Estimates from a network trained on simulations for possibly hypothetical materials (not simulated directly).

At the ML-r2SCAN with HSE06 band edges level, a Mgᵢ center in hexagonal MgCN₂ [P6₃/mmc, no. 194] (growth conditions giving the lowest defect formation energy) (remark: further charges may be stable) shows a defect formation energy with EF halfway between the VBM and CBM of 3.8 eV. At the ML-DFT-r2SCAN level, the (010) orthorhombic As₂W₃O₁₂ surface [Cmm2, no. 35] shows an E_ads(F) from r2SCAN of 1.0 eV. At the ML-r2SCAN+rVV10 level, tetragonal Mn₆GePo₄ [P4/n, no. 85] shows an effective mass of electrons of 1.0 m_e. At the ML-r2SCAN+rVV10 level, triclinic GaRbS₃ [P1̄, no. 2] shows an effective mass of electrons of 1.2 m_e. At the ML-r2SCAN+rVV10 level, the (110) orthorhombic Ag₄O₂N₂S surface [Pna2₁, no. 33] shows a surface energy per unit area of 0.6 J m-2. According to ML-DFT-r2SCAN, melt-quenched amorphous Al–B–Si–O–N (27.6 at.% Al, 11.9 at.% B, 3 at.% Si, 42.6 at.% O and 15 at.% N) (remark: a learned potential made the glass) has a low-frequency dielectric constant of 8. According to ML-DFT-r2SCAN, the (100) monoclinic Sc₂S₃ surface [P2₁/m, no. 11] has a VBM depth below vacuum of 6.5 eV. According to ML-r2SCAN+rVV10 with HSE06 band edges, the Fm3̄m LiF(100)/R3̄m RbLuSe₂(101̄1) interface has a hole barrier from LiF into RbLuSe₂ of -4.7 eV. According to ML-DFT-r2SCAN, tetragonal ordered Ta₆.₅Nb₆.₅Au₃ [P4/mmm, no. 123] has a heat of formation of -0.1 eV/atom. At the ML-DFT-r2SCAN level, hexagonal K₂GeF₆ [P6₃mc, no. 186] (remark: without LO-TO splitting) shows a highest Γ-point phonon frequency of 634 cm⁻¹. According to ML-r2SCAN+rVV10, Al3GaSe6 [P4/mmm] (at 300 K) has an isotope-pure lattice thermal conductivity (LTC) of 2.8 W/(m K). At the ML-BEEF-vdW, on RPBE's structures level, the (001) orthorhombic MoGe₂ surface [Cmcm, no. 63] shows a H adsorption energy (BEEF-vdW) of -0.1 eV. At the ML-HSE06 with spin–orbit coupling level, Hg0.0625Cd0.9375S/Zn0.375Mg0.625Se on Ge(110) (remark: this method failed a lab check) shows a hole barrier from Hg₀.₀₆₂₅Cd₀.₉₃₇₅S into Zn₀.₃₇₅Mg₀.₆₂₅Se of 0.0 eV. At the ML-DFT-r2SCAN level, rhombohedral Al₂BiLaO₆ [R3, no. 146] shows a shear modulus G of 101 GPa. According to ML-r2SCAN with HSE06's shift, melt-quenched amorphous Ca–Si–La–B–O–N (17.3 at.% Ca, 15.3 at.% Si, 6.2 at.% La, 2.5 at.% B, 54.7 at.% O and 4.1 at.% N) (remark: a learned potential made the glass; this method failed a lab check) has an estimated optical band gap (Tauc) of 5.5 eV. At the ML-HSE06 with spin-orbit coupling where it matters, averaged at 300 K level, Ge(SCN)2 [P-1] shows an average hole effective mass (HSE06) of 1.4 m_e. At the ML-HSE06 with spin–orbit coupling level, the In₀.₂₅Ga₀.₇₅As₀.₄₃₇₅P₀.₅₆₂₅/In₀.₃₇₅Ga₀.₆₂₅P interface, pseudomorphic on Ge(110) (remark: this method failed a lab check) shows an electron barrier from In₀.₂₅Ga₀.₇₅As₀.₄₃₇₅P₀.₅₆₂₅ into In₀.₃₇₅Ga₀.₆₂₅P of 0.1 eV. According to ML-r2SCAN+rVV10, amorphous Fe75Ti25 oxide (remark: a learned potential made the glass) has a density (d) of 4.8 g/cc. At the ML-HSE06 with spin-orbit coupling level, trigonal La₂CuTe₄ [P3m1, no. 156] shows an estimated band-gap energy of 0.0 eV. At the ML-DFT-HSE06 level, the (1-10) surface of Na2SrOsO6 [P-1] (from the bulk band edges) shows a VBM depth below vacuum of 6.5 eV. At the ML-DFT-r2SCAN level, melt-quenched amorphous Nb₂₂.₃Mg₁₁O₆₆.₇ (remark: a learned potential made the glass) shows a low-frequency dielectric constant of 19. At the ML-DFT-r2SCAN level, LaGe on top of O-terminated diamond(100) shows an interface energy E_int of -5.0 J m-2. According to ML-DFT-r2SCAN, monoclinic TlAlBaSb₂ [C2/m, no. 12] has an average linear thermal expansion coefficient at 300 K of 16 ×10⁻⁶ K⁻¹. At the ML-r2SCAN+U level, the (201) monoclinic Co₃Mn₃Sr₃Ba₃O₁₆ surface [P2₁/c, no. 14] (from the bulk band edges) shows a VBM depth below vacuum of 5.0 eV.